ML-DFT-r2SCAN gives Na2OsF7 [Pnma] (remark: without LO-TO splitting) a highest zone-center phonon of 675 cm⁻¹.
ML-r2SCAN+rVV10 predicts that Ca(CH3)2(BH4)2 [Pbcn] (remark: without LO-TO splitting) has a highest zone-center phonon of 3415 cm⁻¹.
ML-DFT-r2SCAN gives RhZn [Pm-3m] (remark: without LO-TO splitting) a highest zone-center phonon of 207 cm⁻¹.
ML-DFT-r2SCAN gives CaRhPd [I41md] (remark: without LO-TO splitting) a highest zone-center phonon of 264 cm⁻¹.
ML-DFT-r2SCAN gives Ca(AlF4)2 [C2/m] (remark: without LO-TO splitting) a highest zone-center phonon of 713 cm⁻¹.
ML-DFT-r2SCAN gives YPtP [I41md] (remark: without LO-TO splitting) a highest zone-center phonon of 345 cm⁻¹.
ML-r2SCAN+U gives Ni(NO3)2 (nickel nitrate) [P21/c] (remark: without LO-TO splitting) a highest zone-center phonon of 1530 cm⁻¹.
ML-r2SCAN+U gives RaDy2NiO5 [Immm] (remark: without LO-TO splitting) a highest zone-center phonon of 729 cm⁻¹.
ML-r2SCAN+U predicts that Na3Mn2O6 [I4/mmm] (remark: without LO-TO splitting) has a highest zone-center phonon of 692 cm⁻¹.
ML-DFT-HSE06 predicts that Sb3AuO6 [P-1] (remark: without LO-TO splitting) has a highest zone-center phonon of 787 cm⁻¹.
ML-r2SCAN+rVV10 gives TaNb2V3O12F6 [P3] (remark: without LO-TO splitting) a highest zone-center phonon of 1055 cm⁻¹.
ML-r2SCAN+U gives Bi25AlO39 [P1] (remark: without LO-TO splitting) a highest zone-center phonon of 731 cm⁻¹.
ML-DFT-r2SCAN gives Rb2Zr6O13 [P-43m] (remark: without LO-TO splitting) a highest zone-center phonon of 751 cm⁻¹.
ML-r2SCAN+rVV10 predicts that ordered CdSe0.5Te0.5 [P21/m] (remark: without LO-TO splitting) has a highest zone-center phonon of 185 cm⁻¹.
ML-r2SCAN+rVV10 gives Bi2Se2S [R3m] (remark: without LO-TO splitting) a highest zone-center phonon of 232 cm⁻¹.
ML-DFT-r2SCAN gives MgZn2TeO6 [C2/c] (remark: without LO-TO splitting) a highest zone-center phonon of 743 cm⁻¹.
ML-DFT-r2SCAN gives ZnSrSe2 [P-4m2] (remark: without LO-TO splitting) a highest zone-center phonon of 209 cm⁻¹.
ML-DFT-r2SCAN predicts that Sr2Mg3S5 [I4/mmm] (remark: without LO-TO splitting) has a highest zone-center phonon of 376 cm⁻¹.
ML-DFT-r2SCAN predicts that MoSiWO6 [Cmmm] (remark: without LO-TO splitting) has a highest zone-center phonon of 865 cm⁻¹.
ML-r2SCAN+U gives Sr2Pb2CuFeO6 [P-1] (remark: without LO-TO splitting) a highest zone-center phonon of 662 cm⁻¹.
ML-r2SCANh gives ordered SrZr0.75Ti0.25O3 [Pm] (remark: without LO-TO splitting) a highest zone-center phonon of 820 cm⁻¹.
ML-DFT-r2SCAN predicts that PdSi29N40 [P1] (remark: without LO-TO splitting) has a highest zone-center phonon of 1132 cm⁻¹.
ML-r2SCAN+rVV10 predicts that Ni5AlSe2 [I4/mmm] (remark: without LO-TO splitting) has a highest zone-center phonon of 394 cm⁻¹.
ML-DFT-r2SCAN gives Ac2MgPo4 [I4/mmm] (remark: without LO-TO splitting) a highest zone-center phonon of 186 cm⁻¹.
ML-DFT-r2SCAN gives ordered Hf0.5Ti0.5N [R-3m] (remark: without LO-TO splitting) a highest zone-center phonon of 576 cm⁻¹.
ML-DFT-r2SCAN gives Cu6Sb2OF14 [R-3] (remark: without LO-TO splitting) a highest zone-center phonon of 671 cm⁻¹.
ML-DFT-r2SCAN predicts that Na2InPuF8 [Pm] (remark: without LO-TO splitting) has a highest zone-center phonon of 493 cm⁻¹.
ML-r2SCAN+U predicts that InSnMoO6 [P42nm] (remark: without LO-TO splitting) has a highest zone-center phonon of 790 cm⁻¹.
ML-r2SCAN+U predicts that CuMnVO4 [Cmcm] (remark: without LO-TO splitting) has a highest zone-center phonon of 841 cm⁻¹.
ML-DFT-r2SCAN gives CuPtS2 [C2/m] (remark: without LO-TO splitting) a highest zone-center phonon of 395 cm⁻¹.
ML-r2SCAN+U gives MgOsO4 [Cmmm] (remark: without LO-TO splitting) a highest zone-center phonon of 820 cm⁻¹.
ML-r2SCAN+U gives CaCo2V2O8 [I41cd] (remark: without LO-TO splitting) a highest zone-center phonon of 922 cm⁻¹.